Surrogate-model predictions

Compound; Symmetry; System; Theory; Remark; Result
diamond-cubic Ge; Fd-3m; substitutional C on the Ge site and the Te_Ge substitutional defect on neighbouring sites; ML-HSE06; shallow levels aren't counted; location of ε(+1/0) above the valence band edge 0.5 eV
bixbyite In2O3; -; Re on the In sublattice in the first coordination shell of an extra H atom between lattice sites; surrogate HSE06; shallow levels aren't counted; ε(+2/+1) above the valence band maximum 2.41 eV
wurtzite ZnO; P63mc; Si_Zn-Ta_Zn pair; ML-estimated HSE06; -; fixed-charge binding energy for Si_Zn(+2) + Ta_Zn(+2) → Si_Zn–Ta_Zn(+4) -1.68 eV
beta-Ga2O3; C2/m; nearest-neighbor pair of Mn substituting for Ga and substitutional In on the Ga sublattice; ML-HSE06; shallow levels aren't counted; position of the +2/+1 level above the VBM 0.53 eV
monoclinic ZrO2; -; Ta-on-Zr substitution with the Sr-on-Zr substitution as its nearest neighbour; ML-estimated HSE06; -; equilibrium binding energy at the host's own trapped hole's level 0.03 eV
SiC; F-43m; interstitially diffusing Au in the -1 charge state, 3C; surrogate r2SCAN; -; hopping barrier for long-range diffusion 1.74 eV
hexagonal La2O3; -; complex of substitutional Na on the La sublattice and a Sc_La substitution; ML-HSE06; shallow levels aren't counted; position of the 0/-2 level above the VBM 1.26 eV
bulk hexagonal BN; -; nearest-neighbor pair of magnesium replacing a boron atom and carbon substituting for nitrogen; estimated HSE06; -; energy lowering upon pairing, C_N(0) + Mg_B(+1) → C_N–Mg_B(+1) 1.3 eV
wurtzite AlN; -; Ca on Al's site next to Sr on Al's site; estimated HSE06; -; defect-pair binding energy for Ca_Al(0) + Sr_Al(0) → Ca_Al–Sr_Al(0) 0.45 eV
2H-WSe2; P63/mmc; oxygen in place of one selenium atom paired with oxygen on the selenium site; estimated HSE06; -; binding energy when E_F lies at the valence band's top 0.16 eV
HfZrO4; Pc; Cu_i defect as a nearest neighbour of the O_i defect, an ordered alloy; surrogate HSE06; shallow levels aren't counted; energy of the +3/+2 transition above the valence band top 0.66 eV
alpha-quartz GeO2; -; Mg at a Ge site paired with substitutional Si on the Ge sublattice; estimated HSE06; shallow levels aren't counted; +1/0 level relative to the VBM 0.85 eV